Surrogate-model predictions

2H-WSe2 in P63/mmc, Cl on Se's site next to Ga on W's site by estimated HSE06 hybrid DFT -> complex binding energy for Fermi level at the conduction band minimum (isolated defects minus complex) 1.63 eV
4H-SiC, V_Si–Bi_C by ML-estimated HSE06 hybrid DFT -> complex binding energy for Bi_C⁺² + V_Si⁰ -> (Bi_C-V_Si)⁺² (isolated defects minus complex) 4.5 eV
HfO₂ in Pca2₁, No. 29, Niᵢ–S_O by surrogate HSE06 hybrid DFT -> complex binding energy for Fermi level at the host's own trapped hole's level (isolated defects minus complex) -3.64 eV
θ-Al₂O₃, V_Al–O_Al by ML-estimated HSE06 hybrid DFT -> complex binding energy for neutral defects (isolated defects minus complex) 3.18 eV
monoclinic ZrO₂ in P2₁/c, No. 14, V_Zr–Li_Zr by ML-estimated HSE06 hybrid DFT (remark: shallow levels aren't counted) -> acceptor ionization energy (0/−1) 1.03 eV
wurtzite AlN, Cᵢ–W_Al by estimated HSE06 hybrid DFT -> complex binding energy for W_Al⁰ + Cᵢ⁻² -> (W_Al-Cᵢ)⁻² (isolated defects minus complex) 1.84 eV
SnO₂ in P4₂/mnm, No. 136, Bi interstitial migration, rutile, q=+3 by ML-predicted r2SCAN meta-GGA -> migration barrier 1.53 eV
HfZrO₄ in Pc, No. 7, Oᵢ–Y_Hf, alloy in an ordered configuration by ML-HSE06 hybrid DFT (remark: shallow levels aren't counted) -> (−1/−3) defect level below the bottom of the conduction band 3.18 eV
romarchite (SnO), Zr_Sn–F_O by ML-HSE06 hybrid DFT -> complex binding energy for F_O⁺¹ + Zr_Sn⁰ -> (F_O-Zr_Sn)⁺¹ (isolated defects minus complex) 0.01 eV
zincblende GaAs in F4̄3m, No. 216, Cu_Ga–Al_Ga by surrogate HSE06 hybrid DFT -> complex binding energy for neutral defects (isolated defects minus complex) 0 eV
diamond cubic Si in Fd-3m, vacancy of Si next to interstitial vanadium (V, which isn't a vacancy) by ML-estimated HSE06 hybrid DFT -> complex binding energy for V_Si⁻¹ + vanadiumᵢ⁰ -> (V_Si-vanadiumᵢ)⁻¹ (isolated defects minus complex) 3.01 eV
monoclinic Ga₂O₃, Y_Ga–Ca_Ga by surrogate HSE06 hybrid DFT -> complex binding energy for Ca_Ga⁺¹ + Y_Ga⁰ -> (Ca_Ga-Y_Ga)⁺¹ (isolated defects minus complex) 0.19 eV
C in Fd-3m, Te on C's site next to Ti on C's site by estimated HSE06 hybrid DFT (remark: shallow levels aren't counted) -> (+2/+1) defect level above the top of the valence band 1.81 eV
hexagonal La2O3 in P-3m1, C on La's site next to interstitial Na by ML-predicted HSE06 hybrid DFT (remark: shallow levels aren't counted) -> (+4/+3) defect level above the top of the valence band 0.3 eV
alpha-quartz GeO₂ in P3₁21, No. 152, Naᵢ–Ti_Ge by ML-predicted HSE06 hybrid DFT -> complex binding energy for neutral defects (isolated defects minus complex) 0.25 eV
zincblende AlAs in F4̄3m, No. 216, Crᵢ–Be_Al by ML-estimated HSE06 hybrid DFT (remark: shallow levels aren't counted) -> acceptor ionization energy (0/−1) 1.9 eV
wurtzite GaN in P63mc, F on N's site next to Nb on Ga's site by ML-HSE06 hybrid DFT -> complex binding energy for F_N⁰ + Nb_Ga⁺¹ -> (F_N-Nb_Ga)⁺¹ (isolated defects minus complex) 0.83 eV
wurtzite zinc(II) oxide in P6₃mc, hexagonal, pair made of B on the Zn site and a Be interstitial defect by ML-estimated HSE06 hybrid DFT -> complex binding energy for B_Zn⁺¹ + Beᵢ⁺² + 2 e⁻ -> (B_Zn-Beᵢ)⁺¹ (isolated defects minus complex) 0.2 eV
beta-Si₃N₄, Si_N–La_Si by estimated HSE06 hybrid DFT -> complex binding energy for Fermi level at the conduction band minimum (isolated defects minus complex) -0.54 eV
bixbyite In₂O₃, Mn_In–Be_In by estimated HSE06 hybrid DFT (remark: shallow levels aren't counted) -> acceptor ionization energy (0/−1) 1.95 eV
bixbyite Sc₂O₃, F_O–Cl_O by estimated HSE06 hybrid DFT (remark: shallow levels aren't counted) -> (+2/+1) defect level above the top of the valence band 4.91 eV
SiO₂ in P3₂21, No. 154, S interstitial migration, α-quartz, q=+1 by ML-estimated r2SCAN meta-GGA -> migration barrier 0.85 eV